Machine-learning estimates, not calculations

AlAs (space group F-43m), Te migration by the interstitial mechanism, zinc-blende, charge -2 by surrogate r2SCAN meta-GGA → migration barrier 1.26 eV
ZnTe (zinc telluride), migration of the N interstitial, singly positive by estimated r2SCAN meta-GGA → migration barrier 0.78 eV
ZrO₂ (zirconia) (space group No. 14), V_Zr-mediated Fe_Zr diffusion, monoclinic, net charge 0 by estimated r2SCAN meta-GGA → migration barrier 3.05 eV
TaC (tantalum carbide) (space group No. 225), V_Ta-mediated Re_Ta diffusion, rock-salt by ML-predicted r2SCAN meta-GGA → migration barrier 4.96 eV
SiC (silicon carbide) (space group No. 216), migration of the N interstitial, 3C, singly negative by estimated r2SCAN meta-GGA → migration barrier 2.43 eV
Y₃Al₅O₁₂ (YAG) (space group No. 230), migration of the Re interstitial, garnet, doubly positive by ML-r2SCAN meta-GGA → migration barrier 1.28 eV
Y₂O₃ (yttrium oxide) (space group No. 206), V_O-mediated Cl_O diffusion, bixbyite, singly negative by ML-estimated HSE06 hybrid DFT → migration barrier 3.01 eV
GeO₂ (germanium dioxide) (space group No. 136), V_Ge-mediated Ga_Ge diffusion, rutile, net charge -5 by ML-estimated r2SCAN meta-GGA → migration barrier 2.52 eV
BeO (space group P63mc), Zr migration by the vacancy mechanism, wurtzite, on Be's site, paired with a vacancy of Be, charge 0 by ML-predicted HSE06 hybrid DFT → migration barrier 2.49 eV
BN (boron nitride) (space group No. 216), migration of the Co interstitial, zinc-blende, doubly positive by ML-predicted r2SCAN meta-GGA → migration barrier 1.68 eV
CdTe (cadmium telluride), migration of the F interstitial, singly positive by ML-HSE06 hybrid DFT → migration barrier 1.13 eV
MgO (magnesium oxide), V_Mg-mediated Fe_Mg diffusion, singly negative by surrogate r2SCAN meta-GGA → migration barrier 2.25 eV